ML-DFT (r2SCAN) predicts that La5Si3 on CdS(000-1) has an interfacial energy of -2.52 J m⁻².

ML-DFT (r2SCAN) predicts that AlGaN2 (10-10) contacted by RhSn2 has an interfacial energy of 1.91 J m⁻².

ML-DFT (r2SCAN) predicts that β-Ga2O3 (001) contacted by NbSn2 has an interfacial energy of 0.80 J m⁻².

ML-DFT (r2SCAN) predicts that SiGe (110) contacted by La4Rh3 has an interfacial energy of -0.50 J m⁻².

ML-DFT (r2SCAN) predicts that AlN (10-10) contacted by Ir has an interfacial energy of 3.04 J m⁻².

ML-DFT (r2SCAN) predicts that α-Ga2O3 (11-20) contacted by Hf2Ni has an interfacial energy of -5.24 J m⁻².

ML-DFT (r2SCAN) gives InGaAs2 (110) contacted by TiAl3 an interfacial energy of 0.98 J m⁻².

ML-DFT (r2SCAN) gives GaAs (001) contacted by Li an interfacial energy of -2.67 J m⁻².

ML-DFT (r2SCAN) predicts that β-Ga2O3 (-201) contacted by RhGe has an interfacial energy of 1.58 J m⁻².

ML-DFT (r2SCAN) gives c-BN (001) contacted by ScSe an interfacial energy of 2.64 J m⁻².

ML-DFT (r2SCAN) predicts that AlGaN2 (000-1) contacted by Ca5Si3 has an interfacial energy of 0.92 J m⁻².

ML-DFT (r2SCAN) predicts that InGaAs2 (110) contacted by Cr3Ga has an interfacial energy of 1.60 J m⁻².